Surrogate-model predictions

P63/mmc Ru(10-10) on F-43m BeSe(110); ML-estimated r2SCAN+rVV10 (remark: this method failed a lab check: work of separation); work of separation 1.8 J/m²
Al(111) coating on Nb-ended Nb2AlC(0001); ML-estimated r2SCAN+rVV10 (remark: this method has passed no lab check, and failed one on pairs that react); work of separation 4 J/m²
Fd-3m YRh2(100) on Pm-3m LuMg(100); ML-estimated r2SCAN+rVV10; work of separation 4.1 J/m²
Pnnm CuSe2(010) on I41/amd TiO2(101); ML-estimated r2SCAN+rVV10 (remark: this method failed a lab check: work of separation); work of separation 0.4 J/m²
film of cubic Nb3Ge(100) on cubic ScB12(100); ML-estimated r2SCAN+rVV10; work of separation 5.2 J/m²
film of cubic La(111) on rhombohedral ZnGeO3(0001); ML-estimated r2SCAN+rVV10 (remark: this method failed a lab check: work of separation); work of separation 2.2 J/m²
film of orthorhombic Ba2ZnSb2(110) on tetragonal Ga2Te5(100); ML-estimated r2SCAN+rVV10; work of separation 0.7 J/m²
film of rhombohedral KDyS2(0001) on trigonal CaO2H2(0001); ML-estimated r2SCAN+rVV10; work of separation 0.3 J/m²